Surrogate-model predictions

- Ca(001) on LaPO4(001) (monazite structure): estimated r2SCAN+rVV10 (remark: this method failed a lab check: a work of adhesion's change between two substrates) work of interfacial separation per unit area 0.98 J/m²
- NdSb(100) [Fm-3m]/Ta2C(0001) [P-3m1] interface: estimated r2SCAN+rVV10 interface separation energy 2.45 J/m²
- Sc2S3(001) [Fddd]/ScAuSn(110) [F-43m] interface: estimated r2SCAN+rVV10 interface separation energy 1.08 J/m²
- Pm-3m TbMg(111) on F-43m BAs(110): estimated r2SCAN+rVV10 (remark: this method failed a lab check: work of separation) interface separation energy 2.45 J/m²
- TiW(100) [Fd-3m] [bcc (100)]/Cu(100) [Fm-3m] interface: estimated r2SCAN+rVV10 interface separation energy 3.46 J/m²
- NaYS2(10-14) [R-3m]/HfO2(001) [P4_2/nmc] interface: estimated r2SCAN+rVV10 interface separation energy 0.74 J/m²
- K(110) on SiO2(101) (α-cristobalite structure): estimated r2SCAN+rVV10 (remark: this method failed a lab check: a work of adhesion's change between two substrates) work of interfacial separation per unit area 0.37 J/m²
- P63mc AlN(0001)B on 6H SiC(0001)B: estimated r2SCAN+rVV10 interface separation energy 4.1 J/m²
- TaSi2(0001) [P6_422]/Ni2B(110) [I4/mcm] interface: estimated r2SCAN+rVV10 interface separation energy 5.04 J/m²
- HoHg(111) [Pm-3m]/Li2S(111) [Fm-3m] interface: estimated r2SCAN+rVV10 (remark: this method failed a lab check: work of separation) interface separation energy 0.92 J/m²
- Be(0001) [P6_3/mmc]/V2Se9(110) [C2/c] interface: estimated r2SCAN+rVV10 (remark: this method failed a lab check: work of separation) interface separation energy 1.05 J/m²
- NbO(100) [Pm-3m]/SrMg(100) [Pm-3m] interface: estimated r2SCAN+rVV10 interface separation energy 2.48 J/m²